According to ML-DD-RSH-CAM, Co incorporated on the Li sublattice (CoLi) in antifluorite Li2O (remark: further charges may be stable) has a (-1/0) charge transition level above the VBM of 8.46 eV.